Estimates from a network trained on simulations

Task: estimate the ML-r2SCAN meta-GGA result for Sc2HfCo2 (space group C2/c).
Answer: minimum unscreened plasma energy over polarizations 2.08 eV

Q: What does ML-r2SCAN meta-GGA give for Ta24TeO24 (space group P42/mnm)?
A: The bulk modulus is 261 GPa.

Task: estimate the ML-rev-vdW-DF2 result for Mn2MgF6 (space group C2/m).
Answer: magnetization M 0.000 μB/atom

Q: What does ML-HSE06 hybrid DFT give for a Te-on-Zn antisite (TeZn) in Zn2CdTe3 (space group Cc) (remark: further charges may be stable)?
A: The Ec − ε(0/-) is 0.72 eV.

Q: What does ML-r2SCAN meta-GGA give for Rh4Dy3Si12 (space group Cmce)?
A: The ωp,min is 1.68 eV.

Task: estimate the ML-r²SCAN+U shifted to the HSE06 gap result for NiPtF6 (space group I4/mcm).
Answer: ordinary refractive index at 589 nm 1.74

Q: What does ML-r2SCAN meta-GGA give for InPdCuMg (space group F-43m)?
A: The ε2 at 0.75 eV excluding the intraband (Drude) term is 6.9.

Task: estimate the ML-r²SCAN with HSE06 band edges result for the HfZn2/c-BN (001) interface (remark: this method failed a lab check).
Answer: ΦBp 2.68 eV

Task: estimate the ML-r2SCAN meta-GGA result for PdVSi (space group Pnma).
Answer: absorptive part ε2 of the complex permittivity for 633 nm light 24.9

Q: What does ML-r²SCAN+U give for V2CrKO7 (space group P2/c)?
A: The θCW is 18 K.

Task: estimate the ML-r2SCAN meta-GGA result for Ag8In2Al5LaBa2 (space group P6322).
Answer: ε2 at 5 eV excluding the intraband (Drude) term 4.42

Task: estimate the ML-r2SCAN meta-GGA result for BiPd6Sb (space group P4/mmm).
Answer: vl 3.93 km s⁻¹